Rough figures, taken from calculations and perturbed at random.

With approximate r2SCAN (VASP, unrelaxed, k points: 3, spin orbit: False), the segregation energy E_seg from the bulk for the Sb impurity occupying Si site 2 in layer 1 of an amorphous Ti0.50Si0.50 contact to Si (1 Ti and 4 Si neighbors, wide sample 9) is about -0.6 eV.
Approximate HSE06 with spin–orbit coupling | As for Si in plane 5 (site 2, with 3 Ge and 1 Si as neighbours) at a contact of amorphous Ni0.50(Si,Ge)0.50 on Si0.5Ge0.5, sample 4 | segregation energy E_seg from the bulk | about -0.77 eV
Approximate HSE06 (VASP, unrelaxed) puts the segregation energy E_seg from the bulk for As for Si in plane 3 (site 3, with 4 Si as neighbours) at a contact of amorphous Y0.33Si0.67 on Si, sample 4 at about -0.25 eV.
With exchange and correlation described by approximate r2SCAN (VASP, relaxed, k points: 4), the segregation energy E_seg from the bulk for P for Ge in plane 3 (site 4, with 2 Ge and 2 Si as neighbours) at a contact of amorphous Ti0.50(Si,Ge)0.50 on Si0.5Ge0.5, sample 1 is -0.2 eV.
At the approximate r2SCAN (VASP, relaxed) level, the segregation energy E_seg from the bulk for S in a void of the film (site 1, with 6 Si as neighbours) at a contact of amorphous Ti0.50Si0.50 on Si, wide sample 9 is about -1.5 eV.
The approximate r2SCAN (VASP, relaxed) functional places the segregation energy E_seg from the bulk for the antimony dopant replacing silicon at site 1 of atomic plane 4 (coordinated by 4 Si) at the interface between silicon and amorphous Ti0.50Si0.50, sample 17 at -0.74 eV.
In the case of an atom of arsenic inserted among 1 Ti, 3 Ge and 4 Si neighbours in a void of the amorphous Ti0.50(Si,Ge)0.50 contact film on Si0.5Ge0.5 (sample no. 14, site no. 1), the segregation energy E_seg from the bulk from approximate HSE06 with spin–orbit coupling is 1.50 eV.
In the approximate r2SCAN (VASP, relaxed) description of B for Si in plane 1 (site 1, with 1 Ti, 1 Ge and 3 Si as neighbours) at a contact of amorphous Ti0.50(Si,Ge)0.50 on Si0.5Ge0.5, sample 1, the segregation energy E_seg from the bulk is -0.43 eV.
